Estimated by a model fitted to DFT

formula & functional & remark & result \\
\hline
oP10-CrB4(100)/hexagonal WSe2(0001) junction & ML-estimated r2SCAN+rVV10 & this method failed a lab check: work of separation & ideal work of separation (W_sep) 1.5 J/m² \\
BaF2(110)/Sc(0001) interface & ML-estimated r2SCAN+rVV10 & this method failed a lab check: a work of adhesion's change between two substrates & separation work 0.87 J/m² \\